Estimated by a model fitted to DFT

Task: estimate the ML-predicted HSE06 result for a nearest-neighbor pair of a Ni atom at an interstitial site and Mg in place of one Si atom in 4H-SiC in P63mc.
Answer: stabilization energy of the pair in Mg_Si(0) + Ni_i(+1) → Mg_Si–Ni_i(+1) 1.54 eV